crystal, symmetry, method, imaginary part of the interband dielectric function at 0.75 eV
BaCu6P2, "P4/mmm, #123", ML-r2SCAN, 17